Estimates, from a fitted model

Just to confirm, the room-temperature ML-estimated Hill shear modulus of W0.05Mo0.95 is 132 GPa.